Surrogate-model predictions

Within ML-r2SCAN+rVV10, NaCl-type NdSb(100) grown on tetragonal SnO2(100) (remark: this method failed a lab check: work of separation) is found to have a work of separation (WoS) of 1.4 J/m2.

Within ML-r2SCAN+rVV10, Pnma MgB4(100) on I4/mmm Dy2O2Te(101) is found to have a work of separation (WoS) of 1.2 J/m2.

Within ML-r2SCAN+rVV10, orthorhombic VB(010) grown on tetragonal YB4(100) is found to have a work of separation (WoS) of 2.9 J/m2.

D8m V5Si3(101) grown on orthorhombic YFeO3(110) was studied in ML-r2SCAN+rVV10 (remark: this method failed a lab check: work of separation), where its work of separation (WoS) equals 2.9 J/m2.

Within ML-r2SCAN+rVV10, fcc Au(100) grown on hexagonal perovskite Ba5Ta4O15(0001) (remark: this method failed a lab check: work of separation) is found to have a work of separation (WoS) of 0.6 J/m2.

hexagonal InGaO3(0001) grown on cubic C(111) was studied in ML-r2SCAN+rVV10, where its work of separation (WoS) equals 2.9 J/m2.

W(110) on AlN(11−20) (wurtzite structure) was studied in ML-r2SCAN+rVV10 (remark: this method failed its lab check), where its interfacial cleavage energy equals 2.6 J/m2.

Within ML-r2SCAN+rVV10, cubic KHgF3(110) grown on orthorhombic Bi2SiO5(110) is found to have a work of separation (WoS) of 0.6 J/m2.

Within ML-r2SCAN+rVV10, B2 ErMg(111) grown on orthorhombic AuSn4(010) is found to have a work of separation (WoS) of 2.5 J/m2.

Within ML-r2SCAN+rVV10, Fm-3m Au(111) on P42/mnm IrO2(100) is found to have a work of separation (WoS) of 1.5 J/m2.

C2/m In2Ge2O7(110) on P2/c YTaO4(010) was studied in ML-r2SCAN+rVV10, where its work of separation (WoS) equals 2.3 J/m2.

tetragonal ZrSiSe(001) grown on wurtz-stannite Cu2CdSiS4(010) was studied in ML-r2SCAN+rVV10 (remark: this method failed a lab check: work of separation), where its work of separation (WoS) equals 0.3 J/m2.

Within ML-r2SCAN+rVV10, hexagonal ZrB2(0001) grown on orthorhombic Sr2PdO3(001) (remark: this method failed a lab check: work of separation) is found to have a work of separation (WoS) of 2.9 J/m2.

orthorhombic BaGeO3(001) grown on cubic CuI(110) was studied in ML-r2SCAN+rVV10, where its work of separation (WoS) equals 0.4 J/m2.

Within ML-r2SCAN+rVV10, L10 NbIr(100) grown on trigonal TiTe2(0001) is found to have a work of separation (WoS) of 2 J/m2.

hexagonal ScB2(0001) grown on perovskite Ti3AlN(100) was studied in ML-r2SCAN+rVV10, where its work of separation (WoS) equals 4.9 J/m2.

Fm-3m ScS(100) on Fddd TiGe2(010) was studied in ML-r2SCAN+rVV10, where its work of separation (WoS) equals 1.1 J/m2.

Within ML-r2SCAN+rVV10, Ni2Si(101) with a Nb(110) overlayer (remark: this method has passed no lab check, and failed one on pairs that react) is found to have an interfacial cleavage energy of 4.4 J/m2.

hexagonal WC(10-11) grown on orthorhombic GeS(100) was studied in ML-r2SCAN+rVV10 (remark: this method failed a lab check: work of separation), where its work of separation (WoS) equals 2.1 J/m2.

Within ML-r2SCAN+rVV10, tetragonal V8N(100) grown on tetragonal CuAu(101) is found to have a work of separation (WoS) of 4.3 J/m2.

Within ML-r2SCAN+rVV10, trigonal IrGe4(10-11) grown on tetragonal Cu2CdSiTe4(001) (remark: this method failed a lab check: work of separation) is found to have a work of separation (WoS) of 0.8 J/m2.

TiC(110) with a Rh(111) overlayer was studied in ML-r2SCAN+rVV10 (remark: this method has passed no lab check, and failed one on pairs that react), where its interfacial cleavage energy equals 5.1 J/m2.

Within ML-r2SCAN+rVV10, L12 VIr3(111) grown on tetragonal MnIr(101) is found to have a work of separation (WoS) of 5.6 J/m2.

Within ML-r2SCAN+rVV10, hexagonal Mo2GaC(10-10) grown on L12 VIr3(100) is found to have a work of separation (WoS) of 3.7 J/m2.

hexagonal Ti(0001) grown on rhombohedral Bi4Te3(10-14) was studied in ML-r2SCAN+rVV10 (remark: this method failed a lab check: work of separation), where its work of separation (WoS) equals 2.6 J/m2.

Within ML-r2SCAN+rVV10, hexagonal MgB2(0001) grown on tetragonal CuGaS2(101) (remark: this method failed a lab check: work of separation) is found to have a work of separation (WoS) of 1.6 J/m2.

tetragonal Fe2B(101) grown on WC-type ZrTe(11-20) was studied in ML-r2SCAN+rVV10, where its work of separation (WoS) equals 2.4 J/m2.

monoclinic TaAs2(20-1) grown on trigonal TiS2(0001) was studied in ML-r2SCAN+rVV10 (remark: this method failed a lab check: work of separation), where its work of separation (WoS) equals 0.5 J/m2.

Fm-3m PaAs(100) on Pnnm PtGe2(110) was studied in ML-r2SCAN+rVV10, where its work of separation (WoS) equals 1.7 J/m2.

Within ML-r2SCAN+rVV10, tetragonal ZrO2(101) grown on monoclinic AlNbO4(001) is found to have a work of separation (WoS) of 2 J/m2.

orthorhombic ZrTe5(010) grown on rock-salt LiF(100) was studied in ML-r2SCAN+rVV10 (remark: this method failed a lab check: work of separation), where its work of separation (WoS) equals 0.2 J/m2.

CsCl-type NdCd(100) grown on L12 Ni3Si(110) was studied in ML-r2SCAN+rVV10, where its work of separation (WoS) equals 4 J/m2.